Machine-learning estimates, not calculations

formula & symmetry & system & functional & binding energy of the complex formed via Nb_Hf(-1) + Ta_Hf(0) → Nb_Hf–Ta_Hf(-1) [eV] \\
\hline
HfO2 & Pca21 & Nb on Hf's site next to Ta on Hf's site & ML-predicted HSE06 & 0.24 \\